Machine-learning estimates, not calculations

crystal	system	method	remark	result
GaN	Sc hopping between interstitial positions, q=+3	surrogate r2SCAN	-	migration barrier 1.56 eV
4H-SiC	C_{Si}–Hf_{C} complex	surrogate HSE06	shallow levels aren't counted	ε(+/2+) − Ev 0.84 eV